# Predictions of a model fitted to DFT for materials that may not exist (not first-principles results)

ML-r2SCAN+rVV10 predicts that P4/mmm MnAl(201) on P-3m1 Ge2Sb2Te5(0001) (remark: this method failed a lab check) has an interfacial work of separation of 1.10 J/m^2.